Values estimated by a neural network for real and hypothetical materials.

Formula	Space group	Case	Theory	Remark	Transition level above valence band (0/-1) [eV]
LaP	F-43m	Si on P's site	ML-r2SCAN+rVV10 with HSE06 band edges	further charges may be stable	0.9